Q: What does ML-r2SCAN meta-GGA give for SiAu4H8Br4 in P21?
A: The bulk modulus B is 10.8 GPa.

Task: estimate the ML-r2SCAN+rVV10 with HSE06 band edges result for a LaInO3(001)/KBiS2(10-14) stack.
Answer: valence band lineup (LaInO3 measured from KBiS2) -1.11 eV

Task: estimate the ML-r2SCAN+U and HSE06 result for Gd3NbO7 in Pnma.
Answer: static εr 32.4

Task: estimate the ML-HSE06 with spin–orbit coupling result for the GaP0.0625As0.9375/Ga0.125Al0.875P interface, (001) orientation, at the in-plane lattice constant of In0.0625Al0.9375P (remark: this method failed a lab check).
Answer: conduction band lineup (Al0.875Ga0.125P measured from GaAs0.9375P0.0625) -0.48 eV

Task: estimate the ML-r2SCAN+rVV10 result for amorphous Si74Al11B9Zn6 oxide (remark: a learned potential made the glass).
Answer: ΔEf -2.88 eV per atom

Task: estimate the ML-r2SCAN+rVV10 result for AuGeF6 in Imm2.
Answer: estimated bandgap energy 1.41 eV

Task: estimate the ML-HSE06 hybrid DFT result for Sr7ScP3WO19 in C2/c.
Answer: electronic part of the relative permittivity (εel) 3.33

Task: estimate the ML-r2SCAN+rVV10 result for P-31c Ti6O(0001) on Pm-3m AuZn(111) (remark: this method failed a lab check).
Answer: interface separation energy 3.79 J m-2

Task: estimate the ML-r2SCAN meta-GGA result for the Mg5Al9(01-18) surface in R-3m.
Answer: work function Φ 3.89 eV

Q: What does ML-r2SCAN meta-GGA give for TiTeO4 in Pmmm?
A: The estimated bandgap energy is 1.55 eV.

Q: What does ML-r2SCAN meta-GGA give for the (110) surface of Ba2Pd2Sn in C2/c?
A: The surface energy γ is 0.62 J m-2.

Q: What does ML-r2SCAN meta-GGA give for Hf2ScCo9Ni2Ir in R-3m?
A: The estimated bandgap energy is 0.00 eV.

Q: What does ML-r2SCAN+rVV10 give for a-Si0.83Zr0.17OxNy (N/(N+O) = 0.45) (remark: a learned potential made the glass)?
A: The material density is 3.20 g/cm3.

Q: What does ML-r2SCAN+U give for NiV2O6 in Pbcn?
A: The me* is 4.4 m_0.

Q: What does ML-HSE06 with spin–orbit coupling give for Cd0.5Mg0.5S0.6875Te0.3125/In0.8125Ga0.1875As0.3125P0.6875 on InP(110) (remark: this method failed a lab check)?
A: The valence band lineup (Cd0.5Mg0.5S0.6875Te0.3125 measured from In0.8125Ga0.1875As0.3125P0.6875) is -0.52 eV.

Q: What does ML-r2SCAN meta-GGA give for a-SiO2/a-HfO2 (oxide layer: 75% Li + 25% Zr) (remark: a learned potential made the glass; this method failed a lab check; the HfO2 is largely crystalline)?
A: The shift in threshold voltage is -0.739 V.